Crystal; Theory; Remark; Barrier height ΦBn [eV]
Pmc2_1 InGaN2(100) [wurtzite (11-20)] covered by Fm-3m gold(110); ML-r2SCAN+rVV10 with HSE06 band edges; this method failed a lab check; 0.38
Fm-3m strontium oxide (100) covered by Fd-3m TiW(110) [bcc (110)], fit 2; ML-r2SCAN+rVV10 with HSE06 band edges; this method failed a lab check; 0.64
Cmcm TiSi2(010) on Pnma BaSi2O5(100); ML-r2SCAN+rVV10 with HSE06 band edges; this method failed a lab check; 1.89
Cmce Ba5Sb4(001) covered by Pnma hafnium monosilicide (210); ML-r2SCAN+rVV10 with HSE06 band edges; this method failed a lab check; 0.41